Estimates, from a fitted model

For each compound: ML-estimated bulk modulus B [GPa]; ML-estimated melting point [K]; ML-estimated thermal conductivity κ [W/(m K)]
CaTi0.8Si1.2O5 | 128 1679 3.7
Gd2CdGe2 [P4/mbm] | 77 1655 9
NaH3C3BrN3O3 | 16.5 518 1.5
As3Eu7S18 | 47.0 1272 1.6
IrC | 311 1905 53
Ti2Fe12P7 | 196 1634 4.5
Cs2SeBr6 | 14.1 899 0.50
Ce7Pt3 | 43.6 1274 1.1